Surrogate-model predictions (not first-principles results):

Calculations on Zn on Ag's site in AgZn2GaSe4 (space group I-42m) with ML-DFT-HSE06 (remark: further charges may be stable) yield a (0/+) charge transition level below the CBM of 0.00 eV.